# ML estimates for materials that may not exist (not calculations)

Compound; Symmetry; Theory; Remark; Result
a-Si0.7Sc0.3O1.85/SiGe insulator-semiconductor interface; -; ML-r²SCAN with hybrid band edges; "a learned potential made the glass; this method failed a lab check"; conduction band offset (Si0.7Sc0.3O1.85 minus SiGe) 3.06 eV
AlCdAgTe3; Cm; ML-r²SCAN+rVV10; -; shear modulus μ 14.7 GPa